Properties predicted by machine learning for possibly hypothetical materials (not calculations).

When Zn2Ge3O8 [C2/m, no. 12] is calculated with ML-r²SCANh (remark: without LO-TO splitting), the top optical phonon is 754 cm-1.
We ran ML-r²SCANh on Ca3SbAs2F21 [P-3] (remark: without LO-TO splitting) and found that its top optical phonon is 734 cm-1.
We ran ML-r2SCAN on AcWN3 [R3m, no. 160] (remark: without LO-TO splitting) and found that its top optical phonon is 843 cm-1.
When Ba2SrAs2 [P-3m1, no. 164] is calculated with ML-r²SCAN+rVV10 (remark: without LO-TO splitting), the top optical phonon is 144 cm-1.
When Y2Cu2O5 [P21, no. 4] is calculated with ML-r2SCAN (remark: without LO-TO splitting), the top optical phonon is 634 cm-1.
When Ca2YSbO6 [Pc, no. 7] is calculated with ML-r2SCAN (remark: without LO-TO splitting), the top optical phonon is 706 cm-1.
We ran ML-r2SCAN on Ir2MoO7 [P21/c, no. 14] (remark: without LO-TO splitting) and found that its top optical phonon is 813 cm-1.
We ran ML-r2SCAN on Ag3VO4 [Pnma, no. 62] (remark: without LO-TO splitting) and found that its top optical phonon is 838 cm-1.
We ran ML-r2SCAN on VCuScS3 [Cmcm, no. 63] (remark: without LO-TO splitting) and found that its top optical phonon is 349 cm-1.
When C7H5O2I [Amm2, no. 38] is calculated with ML-r²SCAN+rVV10 (remark: without LO-TO splitting), the top optical phonon is 3191 cm-1.
We ran ML-r2SCAN on Cs3Bi2V3O12 [P-1, no. 2] (remark: without LO-TO splitting) and found that its top optical phonon is 936 cm-1.
When Pb2MgWO6 [Fm-3m, no. 225] is calculated with ML-r2SCAN (remark: without LO-TO splitting), the top optical phonon is 849 cm-1.
When Ba6Ga3Fe2Ag3GeS16 [P-1, no. 2] is calculated with ML-r2SCAN (remark: without LO-TO splitting), the top optical phonon is 387 cm-1.
When Ni2SiO4 [P41212, no. 92] is calculated with ML-r2SCAN (remark: without LO-TO splitting), the top optical phonon is 869 cm-1.
When CoCdTa4O12 [Cmmm, no. 65] is calculated with ML-r²SCAN+U (remark: without LO-TO splitting), the top optical phonon is 910 cm-1.
We ran ML-r2SCAN on Rb6Er8O12(O2)3 [P-1, no. 2] (remark: without LO-TO splitting) and found that its top optical phonon is 934 cm-1.
We ran ML-PBEsol+U on Cu2Ge3O8 [Pc, no. 7] (remark: without LO-TO splitting) and found that its top optical phonon is 776 cm-1.
When ZnIn2SnO6 [Pna21, no. 33] is calculated with ML-r2SCAN (remark: without LO-TO splitting), the top optical phonon is 681 cm-1.
We ran ML-r2SCAN on Na4Cd5Rh6O16 [P1] (remark: without LO-TO splitting) and found that its top optical phonon is 598 cm-1.
When FrI2F [P4/mmm, no. 123] is calculated with ML-r²SCAN+rVV10 (remark: without LO-TO splitting), the top optical phonon is 243 cm-1.
When Sc2P3N7 [P-421m, no. 113] is calculated with ML-r2SCAN (remark: without LO-TO splitting), the top optical phonon is 1190 cm-1.
When Ra2Ti3S8 [C2/m, no. 12] is calculated with ML-r²SCAN+rVV10 (remark: without LO-TO splitting), the top optical phonon is 376 cm-1.
When Ba3Nb6Si4O26 [P-62m, no. 189] is calculated with ML-r2SCAN (remark: without LO-TO splitting), the top optical phonon is 1142 cm-1.
When BaV4Sb13P [Im-3] is calculated with ML-r2SCAN (remark: without LO-TO splitting), the top optical phonon is 281 cm-1.